| Compound | Method | Remark | Mass density (ρ) [g/cm3] |
|---|---|---|---|
| a-Se-S-In (11 at.% S and 10 at.% In, balance Se) | ML-r2SCAN+rVV10 | a learned potential made the glass | 4.33 |
| amorphous Ni72Hf21Si7 | ML-r2SCAN | a learned potential made the glass | 10.73 |
| amorphous zinc indium tungsten oxide (In/(Zn+In+W) = 0.45, W/(Zn+In+W) = 0.09) | ML-r2SCAN+rVV10 | a learned potential made the glass | 6.53 |
| amorphous aluminum silicon titanium boron oxide (Si/(Al+Si+Ti+B) = 0.3, Ti/(Al+Si+Ti+B) = 0.18, B/(Al+Si+Ti+B) = 0.16) | ML-r2SCAN+rVV10 | a learned potential made the glass | 2.70 |
| amorphous sodium hafnium silicon oxide (Hf/(Na+Hf+Si) = 0.34, Si/(Na+Hf+Si) = 0.31) | ML-r2SCAN+rVV10 | a learned potential made the glass | 4.99 |
| a-Se-As-Ge-Ga (25 at.% As, 22 at.% Ge and 20 at.% Ga, balance Se) | ML-r2SCAN+rVV10 | a learned potential made the glass | 4.91 |
| a-SiTaON (35.4 at.% Si, 3.5 at.% Ta, 23.8 at.% O and 37.2 at.% N) | ML-r2SCAN+rVV10 | a learned potential made the glass | 3.52 |
| amorphous hafnium germanium phosphorus oxide (Ge/(Hf+Ge+P) = 0.4, P/(Hf+Ge+P) = 0.13) | ML-r2SCAN+rVV10 | a learned potential made the glass | 6.05 |